The numbers that follow are not calculations or measurements: all are machine-learned estimates of what the specified method would give. Some random noise has been added.

Modelling a single In2CV defect in diamond cubic silicon (Fd-3m) with ML-HSE06, one finds that the vacancy-dopant cluster binding energy (amount by which the neutral cluster lies below all its isolated neutral parts) is 3.8 eV.
Property: pairing energy (positive means attraction) for neutral defects; system: the Li_i-C_i associate in diamond cubic Si (#227); ML-HSE06 value: 1.0 eV.
ML-HSE06 | Mn on Si's site next to interstitial Cr in diamond cubic Si (Fd-3m) | binding energy for neutral defects (energy released on pairing) | 2.5 eV
With the ML-HSE06 functional, the binding energy (energy released on pairing) for neutral defects for interstitial Mo next to interstitial Ti in diamond-cubic Ge (Fd-3m) works out to 1.51 eV.
Turning to Nb on Ge's site next to interstitial C in diamond-cubic Ge (Fd-3m), the ML-HSE06 binding energy (positive if they attract) (between neutral defects) amounts to 2.3 eV.
What does ML-HSE06 give for the pairing energy (neutral defects, positive = bound) of interstitial Hf next to interstitial Zn in zinc-blende SiGe (F-43m, an ordered alloy)? 0.9 eV.
